Estimates from a network trained on simulations for materials that may not exist (not first-principles results).

| Crystal | Space group | Case | Method | Remark | Result |
|---|---|---|---|---|---|
| MgGeBi2 | No. 10 | (11-1) surface | ML-r²SCAN | - | vacuum work function 4.1 eV |
| monolayer antimonene on Sn(100) | - | - | ML-r2SCAN+rVV10 | - | ideal work of separation (unrelaxed) 0.4 J m-2 |
| interface of GaAsSb (68.75% Sb) with InGaSb (6.25% In), pseudomorphic on InAs(001) | - | - | ML-HSE06 + spin-orbit coupling | this method failed a lab check | ΔE_v (GaAs0.3125Sb0.6875 relative to In0.0625Ga0.9375Sb) -0.1 eV |
| InZnZr6 | No. 123 | (001) surface | ML-r²SCAN | - | vacuum work function 3.8 eV |